Rough figures, taken from calculations and perturbed at random

| Compound | Space group | System | Theory | Result |
|---|---|---|---|---|
| c-Si | - | substitutional Te atom neighboring a substitutional Te atom | approximate HSE06 | binding energy (positive if they attract) (Te_Si(0) + Te_Si(+1) → Te_Si–Te_Si(+1)) 1.27 eV |
| wurtzite AlN | P63mc | Hf on Al's site next to a vacancy of N | approximate HSE06 | binding energy (positive if they attract) (Hf_Al(+1) + v_N(-1) → Hf_Al–v_N(0)) 2.61 eV |